Estimated by a model fitted to DFT

1. Au(001) in contact with 4H-structured SiC(10−10): ML-r2SCAN+rVV10 (remark: this method failed its lab check) work of separation (WoS) 2.62 J/m²
2. P6_3/mmc Co(0001)/I4/mcm TlSe(211): ML-r2SCAN+rVV10 (remark: this method failed a lab check: work of separation) work of interfacial separation 2.02 J/m²
3. Fm-3m Ag(100)/P-4m2 Ga2AsP(100) [zincblende (110)]: ML-r2SCAN+rVV10 (remark: this method failed a lab check: work of separation) work of interfacial separation 1.26 J/m²
4. P6/mmm TiB2(10-12)/C2/m Ni3Sn4(001): ML-r2SCAN+rVV10 work of interfacial separation 3.15 J/m²
5. P4_2/mnm TaO2(110)/P6/mmm YGa2(0001): ML-r2SCAN+rVV10 work of interfacial separation 2.83 J/m²
6. P-3m1 Sb2Te(0001) on Pm-3m AuZn(100): ML-r2SCAN+rVV10 work of interfacial separation 0.99 J/m²
7. Pnma TiB(001)/Pm-3m BaSnO3(100): ML-r2SCAN+rVV10 (remark: this method failed a lab check: work of separation) work of interfacial separation 3.32 J/m²
8. F-43m ScPtSb(110)/Pm-3m Ca3PN(110): ML-r2SCAN+rVV10 work of interfacial separation 1.61 J/m²
9. C2/m TaAs2(20-1) on P63/mmc SrCuAs(10-12): ML-r2SCAN+rVV10 (remark: this method failed a lab check: work of separation) work of interfacial separation 1.54 J/m²
10. Fm-3m Cu(100) on P4/mmm FePd(001): ML-r2SCAN+rVV10 work of interfacial separation 3.2 J/m²
11. P4/mmm PdHg(101)/I4/mmm TiAl3(112): ML-r2SCAN+rVV10 work of interfacial separation 2.81 J/m²
12. I4/mcm Fe2B(101)/Fm-3m PbS(100): ML-r2SCAN+rVV10 (remark: this method failed a lab check: work of separation) work of interfacial separation 1.43 J/m²